ML estimates for possibly hypothetical materials (not first-principles results):

[ML-r2SCAN+rVV10] Li(NH3)B3H8 (R3): predicted bandgap energy = 6.48 eV
[ML-r2SCAN+rVV10] CsBaYIn2Cl12 (#36): hole effective mass = 7.2 m0
[ML-r2SCAN+rVV10] amorphous Li66Sn17W17 oxide (remark: a learned potential made the glass): formation energy = -2.21 eV per atom
[ML-r2SCAN+rVV10 with HSE06 band edges] TeO3(01-12) on top of AgGaS2(101): valence band offset Ev(TeO3) − Ev(AgGaS2) = -2.46 eV
[ML-r2SCAN+rVV10] NaLaSeS (#160): electron band mass = 0.66 m0
[ML-HSE06 with spin–orbit coupling] junction between InP0.9375As0.0625 and In0.9375Ga0.0625As0.25P0.75 grown on In0.75Ga0.25As(001) (remark: this method failed a lab check): valence band offset Ev(InAs0.0625P0.9375) − Ev(In0.9375Ga0.0625As0.25P0.75) = -0.08 eV
[ML-r2SCAN with HSE06's shift] Ge0.33Sb0.23Se0.44 glass (remark: a learned potential made the glass; this method failed a lab check): predicted optical band gap (Tauc) = 0.68 eV
[ML-r²SCAN] intermetallic TaCoPd (#63): electrical resistivity at 300 K = 36.9 micro-ohm cm